Formula	Method	Gibbs energy of GB segregation [eV]
technetium in aluminum at 550 K	ML-r²SCAN	-0.28
gallium in copper at 750 K	ML-r²SCAN	-0.22
platinum in rhodium at 700 K	ML-r²SCAN	-0.22
calcium in titanium at 850 K	ML-r²SCAN	-0.31
tin in palladium at 850 K	ML-r²SCAN	-0.22
bromine in ruthenium at 600 K	ML-r²SCAN	-1.58
mercury in aluminum at 750 K	ML-r²SCAN	-0.42
titanium in copper at 450 K	ML-r²SCAN	-0.46
manganese in nickel at 550 K	ML-r²SCAN	-0.21
hafnium in aluminum at 700 K	ML-r²SCAN	-0.33
Tl in Ti at 850 K	ML-r²SCAN	-0.33
lead in silver at 750 K	ML-r²SCAN	-0.28
cadmium in titanium at 800 K	ML-r²SCAN	-0.25
nickel in titanium at 500 K	ML-r²SCAN	-0.63
strontium in copper at 400 K	ML-r²SCAN	-2.00
vanadium in titanium at 800 K	ML-r²SCAN	-0.24
manganese in cobalt at 750 K	ML-r²SCAN	-0.25
tantalum in nickel at 400 K	ML-r²SCAN	-0.52
Sr in Ru at 700 K	ML-r²SCAN	-1.66
mercury in aluminum at 800 K	ML-r²SCAN	-0.42
molybdenum in nickel at 800 K	ML-r²SCAN	-0.28
tellurium in aluminum at 400 K	ML-r²SCAN	-1.10
Mg dissolved in Co (hcp) at 750 K	ML-r²SCAN	-0.45
iridium in aluminum at 750 K	ML-r²SCAN	-0.62
iodine in nickel at 900 K	ML-r²SCAN	-1.30
thallium in palladium at 900 K	ML-r²SCAN	-0.25
aluminum in rhodium at 450 K	ML-r²SCAN	-0.19
Br in Ag at 800 K	ML-r²SCAN	-0.50
oxygen in nickel at 550 K	ML-r²SCAN	-1.32
chromium in silver at 750 K	ML-r²SCAN	-0.03
boron in molybdenum at 700 K	ML-r²SCAN	-2.93
germanium in nickel at 750 K	ML-r²SCAN	-0.37